Approximate values from a learned model for known or invented materials

When Mn8Ni23Ag (P4/mmm) is calculated with ML-r2SCAN, the predicted band gap is 0.0 eV. When Sc(BrO3)(SeO4) (P3) is calculated with ML-r2SCAN, the predicted band gap is 4.0 eV.